{"formula": "hexagonal Ca2Ga3Pd", "sg": "P63/mmc", "xc": "ML-DFT (r2SCAN)", "bulk modulus [GPa]": 71}
{"formula": "orthorhombic Si10Ta2W3", "sg": "Cccm", "xc": "ML-DFT (r2SCAN)", "estimated band gap [eV]": 0.00}
{"formula": "P4/mcc TaTe4(110) on Immm CsO(011)", "xc": "ML-r2SCAN+rVV10 with HSE06 band edges", "remark": "this method failed a lab check", "electron barrier [eV]": 2.44}
{"formula": "Sc6AlCuSe3", "sg": "Immm", "xc": "ML-DFT (r2SCAN)", "remark": "without LO-TO splitting", "top optical phonon [cm⁻¹]": 310}
{"formula": "PdTe2/ML InSe contact", "xc": "ML-r2SCAN+rVV10 with HSE06 band edges", "remark": "this method failed a lab check", "electron barrier [eV]": 0.66}
{"formula": "monolayer arsenene on HfN(100)", "xc": "ML-r2SCAN+rVV10 with HSE06 band edges", "remark": "this method failed a lab check", "electron barrier [eV]": 0.44}
{"formula": "Zn2Ti7O16", "sg": "R-3", "xc": "ML-DFT (r2SCAN)", "electronic permittivity by r2SCAN": 6.23}
{"formula": "amorphous Si76Al16Ti8 oxynitride with 16% N", "xc": "ML-hybrid DFT (HSE06)", "remark": "a learned potential made the glass", "estimated gap with tail states [eV]": 3.63}
{"formula": "K3CaS2", "sg": "P3m1", "xc": "ML-r2SCAN+rVV10", "bulk modulus [GPa]": 12.8}
{"formula": "trigonal As8Mg11Sn", "sg": "P-3m1", "case": "calculated at 300 K", "xc": "ML-r2SCAN+rVV10", "isotopically pure lattice thermal conductivity [W/(m K)]": 1.22}
{"formula": "P63/mmc NiSb(0001) on P-3m1 SrMg2P2(10-11)", "xc": "ML-r2SCAN+rVV10 with HSE06 band edges", "remark": "this method failed a lab check", "electron barrier [eV]": 0.66}
{"formula": "orthorhombic Ba2FeGe4Te4", "sg": "Pmmm", "xc": "ML-optB86b-vdW", "energy of formation [eV per atom]": -0.57}
{"formula": "monoclinic Cr3O18TeW2", "sg": "Cc", "xc": "ML-DFT (r2SCAN)", "bulk modulus [GPa]": 32.3}
{"formula": "amorphous aluminum hafnium oxynitride (Al0.56Hf0.44O1.405N0.21)", "xc": "ML-r2SCAN with HSE06's shift", "remark": "a learned potential made the glass; this method failed a lab check", "estimated Tauc gap [eV]": 4.64}
{"formula": "amorphous Pb37As7Si56", "xc": "ML-r2SCAN+rVV10", "remark": "a learned potential made the glass", "Young's modulus [GPa]": 47.3}
{"formula": "CuZn(110) on ZnTiO3(10−14) (ilmenite structure)", "xc": "ML-r2SCAN+rVV10", "remark": "this method failed a lab check", "work of separation [J/m²]": 0.94}